Estimated by a model fitted to DFT

## monoclinic Ga₂O₃, Ti on the Ga site neighboring an interstitial Ni atom
estimated HSE06 hybrid DFT results
binding energy (positive if they attract) (between neutral defects): 0.15 eV

## zinc-blende GaAs in F-43m, interstitial C next to interstitial vanadium (V, which isn't a vacancy)
surrogate HSE06 hybrid DFT results
binding energy (positive if they attract) (C_i(-1) + vanadium_i(+1) → C_i–vanadium_i(0)): 1.53 eV

## 2H-MoS₂, Cl on the S site neighboring an interstitial F atom
ML-estimated HSE06 hybrid DFT results
binding energy (positive if they attract) (Cl_S(+1) + F_i(-1) → Cl_S–F_i(0)): 0.73 eV

## c-Si, N at a substitutional site neighboring an interstitial Na atom
ML-predicted HSE06 hybrid DFT results
binding energy (positive if they attract) (Fermi level at the conduction band's bottom): 1.16 eV